Machine-learning estimates, not calculations

Within ML-estimated r2SCAN+rVV10, Fd-3m C(100) on Fm-3m RbCl(100) is found to have a work of separation W_sep of 0.31 J/m2.
Within ML-estimated r2SCAN+rVV10, P4/mmm FePt (100) grown on I4/mcm Ta2B (211) is found to have a work of separation W_sep of 5 J/m2.